Machine-learning estimates, not calculations

Crystal; Space group; Case; Functional; Result
zinc-blende InP; -; Mo substituting for In paired with the In vacancy; ML-estimated HSE06; binding energy (positive if they attract) (Mo_In(+2) + v_In(0) → Mo_In–v_In(+2)) 0.83 eV
tetragonal SrTiO3; -; Nb on Sr's site next to interstitial Be; ML-predicted HSE06; binding energy evaluated at mid-gap 0.19 eV
hexagonal GaN; -; nearest-neighbour configuration of a single Fe atom replacing Ga and the Na interstitial; ML-estimated HSE06; binding energy for all-neutral constituents 1.23 eV
HfZrO4; Pc; magnesium on the zirconium site paired with a manganese atom at an interstitial site, an ordered alloy; ML-predicted HSE06; binding energy (positive if they attract) (Fermi level at mid-gap) 1.55 eV
beta-Ga2O3; C2/m; Sn replacing a Ga atom next to an extra, interstitial Be atom; estimated HSE06; binding energy with the Fermi level at the host's own trapped hole's level -0.77 eV
θ-Al2O3; -; As on O's site next to Ga on Al's site; ML-estimated HSE06; defect-pair binding energy for As_O(+2) + Ga_Al(0) → As_O–Ga_Al(+2) 0.23 eV
rutile SnO2; -; Sb on Sn's site next to interstitial Na; estimated HSE06; binding energy of the complex formed via Sb_Sn(+1) + Na_i(+1) → Sb_Sn–Na_i(+2) -0.36 eV
β-Si3N4; -; nearest-neighbour configuration of H at an interstitial site and the Zn-on-Si substitution; estimated HSE06; binding energy (positive if they attract) (between neutral defects) 4.58 eV
bulk 2H-MoS2; -; nearest-neighbor pair of a silicon atom occupying a molybdenum site and oxygen replacing a sulfur atom; ML-predicted HSE06; pair binding energy at total charge -2 0.22 eV
rhombohedral LaAlO3; -; Mo on La's site next to Sc on Al's site; ML-HSE06; binding energy associated with Mo_La(+1) + Sc_Al(0) → Mo_La–Sc_Al(+1) 0.25 eV
4H-SiC; -; one B atom in place of a host C atom paired with an interstitial Mn atom at nearest-neighbour distance; ML-HSE06; charge-conserving binding energy for B_C(0) + Mn_i(+2) → B_C–Mn_i(+2) 2.26 eV
germanium; -; nearest-neighbor pair of interstitial O and a Na_i interstitial; ML-predicted HSE06; equilibrium binding energy at the conduction band's bottom 0.37 eV
diamond (C); -; Be on a lattice site adjacent to an interstitial vanadium atom; ML-estimated DFT-HSE06; pairing energy for Be_C (q = -1) + vanadium_i (q = +1) ⇌ (Be_C–vanadium_i) (q = 0) (energy released on pairing) 4.81 eV
monoclinic HfO2; -; Ca on the Hf site paired with Ca on the Hf site; ML-predicted HSE06; binding energy in the neutral charge state 0.58 eV
zinc-blende GaAs; -; nearest-neighbour pair of an interstitial N atom and B on the Ga sublattice; estimated HSE06; binding energy of the complex formed via B_Ga(0) + N_i(0) → B_Ga–N_i(0) 0.66 eV
rock-salt MgO; -; 1NN complex of the B_Mg substitutional defect with an extra Be atom between lattice sites; ML-HSE06; reaction energy gain for B_Mg(-1) + Be_i(0) → B_Mg–Be_i(-1) 3.53 eV